Estimates, from a fitted model

For the model, Rb₂SrGe₃O₉ gets an ML-estimated linear thermal expansion coefficient of 6.8 10⁻⁶/K.